Estimates for ideal, clean interfaces

Calculations on a P63/mmc Dy(0001)/Fd-3m YRh2(110) stack with ML-r2SCAN+rVV10 yield an ideal work of separation (W_sep) of 3.56 J/m².